Surrogate-model predictions

* rutile-structured GeO2(100) with a Pt(111) overlayer: ML-predicted r2SCAN+rVV10 (remark: this method failed a lab check: a work of adhesion's change between two substrates) W_sep 0.51 J/m²
* tetragonal PdS(110)/orthorhombic Ca3SiO(100): ML-predicted r2SCAN+rVV10 W_sep 2.11 J/m²